Estimates for ideal, clean interfaces

1. KNiF3 (100) (Pm-3m) on top of ZnS (100) (F-43m): ML-estimated r²SCAN+rVV10 work of separation per unit area 0.9 J/m^2
2. R-3m RbNdS2(0001) on P63/mmc SrAgP(10-12): ML-estimated r²SCAN+rVV10 work of separation per unit area 0.3 J/m^2
3. Ba (110)/MoO2 (100): ML-estimated r²SCAN+rVV10 (remark: this method has passed no lab check, and failed one on pairs that react) interface separation energy 1.9 J/m^2
4. Sr (10-10) (P63/mmc) on top of Bi2Te2S (0001) (R-3m): ML-estimated r²SCAN+rVV10 (remark: this method failed a lab check: work of separation) work of separation per unit area 1.3 J/m^2